Estimates for ideal, clean interfaces

- Pm-3m Sc3InN(111) on F-43m GaSb(110): ML-estimated r²SCAN+rVV10 (remark: this method failed a lab check: work of separation) work of separation W_sep 1.89 J/m2
- NiSb(0001) (P6_3/mmc)/KLaTe2(10-14) (R-3m) interface: ML-estimated r²SCAN+rVV10 (remark: this method failed a lab check: work of separation) work of separation W_sep 1.34 J/m2
- ZrAl3(001) (I4/mmm)/V8N(100) (P4_2/mnm) interface: ML-estimated r²SCAN+rVV10 work of separation W_sep 4.3 J/m2
- Pd(001) on YTaO4(−111) (M′-fergusonite structure): ML-estimated r²SCAN+rVV10 (remark: this method failed a lab check: a work of adhesion's change between two substrates) work of separation W_sep 1.06 J/m2
- Fe(100) (Im-3m)/YbSi2(11-20) (P6/mmm) interface: ML-estimated r²SCAN+rVV10 work of separation W_sep 3.71 J/m2
- Ru(0001) on VB(101) (CrB structure): ML-estimated r²SCAN+rVV10 (remark: this method has passed no lab check, and failed one on pairs that react) work of separation W_sep 4.8 J/m2
- RbF(100) (Fm-3m)/MgO(100) (Fm-3m) interface: ML-estimated r²SCAN+rVV10 work of separation W_sep 0.35 J/m2
- Bi(01-12) (R-3m)/GaP(110) (F-43m) interface: ML-estimated r²SCAN+rVV10 (remark: this method failed a lab check: work of separation) work of separation W_sep 0.71 J/m2
- Pt2Ge(11-21) (P-62m)/K2SO4(100) (Pnma) interface: ML-estimated r²SCAN+rVV10 (remark: this method failed a lab check: work of separation) work of separation W_sep 0.38 J/m2
- Nb(111) (Im-3m)/YSi2(001) (I4_1/amd) interface: ML-estimated r²SCAN+rVV10 work of separation W_sep 4.09 J/m2
- P4/mmm NbIr(101) on R-3m As(0001): ML-estimated r²SCAN+rVV10 work of separation W_sep 2.11 J/m2
- Os(0001)/Ta2O5(100): ML-estimated r²SCAN+rVV10 (remark: this method failed a lab check: a work of adhesion's change between two substrates) work of separation W_sep 1.3 J/m2
- CoAl(110) on N-ended MoN(11−20) (δ-MoN structure): ML-estimated r²SCAN+rVV10 (remark: this method has passed no lab check, and failed one on pairs that react) work of separation W_sep 2.21 J/m2
- Pt2Si(101) (I4/mmm)/Cs2P3(001) (Fmmm) interface: ML-estimated r²SCAN+rVV10 (remark: this method failed a lab check: work of separation) work of separation W_sep 0.52 J/m2
- NiSi2(110) (Fm-3m)/Cu3Au(100) (Pm-3m) interface: ML-estimated r²SCAN+rVV10 work of separation W_sep 3.15 J/m2
- Ac(111) (Fm-3m)/Ir(100) (Fm-3m) interface: ML-estimated r²SCAN+rVV10 work of separation W_sep 4.42 J/m2
- ZnO(10-10) (P6_3mc)/RuSi(100) (P2_13) interface: ML-estimated r²SCAN+rVV10 work of separation W_sep 1.66 J/m2
- Li(110) (Im-3m)/ZrO2(110) (Pca2_1) interface: ML-estimated r²SCAN+rVV10 (remark: this method failed a lab check: work of separation) work of separation W_sep 1.69 J/m2
- Fm-3m Pb(100) on Pm-3m CsAu(110): ML-estimated r²SCAN+rVV10 (remark: this method failed a lab check: work of separation) work of separation W_sep 0.67 J/m2
- Fm-3m TaC(100) on Cmce Ga(001): ML-estimated r²SCAN+rVV10 work of separation W_sep 1.41 J/m2
- LaRu2(110) (Fd-3m)/Bi2SiO5(100) (Cmc2_1) interface: ML-estimated r²SCAN+rVV10 (remark: this method failed a lab check: work of separation) work of separation W_sep 2.71 J/m2
- Cmcm Sr3Sn2O7(100) on R-3m NiCl2(0001): ML-estimated r²SCAN+rVV10 work of separation W_sep 0.34 J/m2
- AlSb(110) (F-43m)/Rb2S3(100) (Cmc2_1) interface: ML-estimated r²SCAN+rVV10 work of separation W_sep 0.78 J/m2
- AgMg(110)/TiSi(210): ML-estimated r²SCAN+rVV10 (remark: this method has passed no lab check, and failed one on pairs that react) work of separation W_sep 1.98 J/m2